Estimates, from a fitted model

Columns: ML-estimated resistivity [μΩ cm]; ML-estimated thermal conductivity [W/(cm K)]; ML-estimated Debye temperature [K]
CeAsAl3 | 65, 0.125, 320
Ag1 Au1 Sn4 | 37.8, 0.202, 150
Nb0.4Ta0.6C0.87 | 41.5, 0.345, 580
Er2Ni2Mg | 37.8, 0.213, 240
Ta0.96Ge0.04 | 45.5, 0.197, 270
Si8 V11 (space group Pnma) | 146, 0.079, 640
Bi1 Cu2 | 20.3, 0.374, 220
LiCoP0.8As0.2 | 82, 0.125, 410
PrAu2Ir2Os | 125, 0.076, 210
Ge6 Pd2 Pr5 (space group R-3m) | 123, 0.072, 280
Cd1 Tb2 | 95, 0.094, 190
P2 Rh2 Tb1 | 49.6, 0.193, 360
Bi2 Ni1 (space group Pa-3) | 41.7, 0.190, 170
Ge1 Sn2 | 30.3, 0.081, 240
Ni3 O1 | 36.1, 0.242, 380
Ce7HfCuNi3Pd2 | 158, 0.0174, 170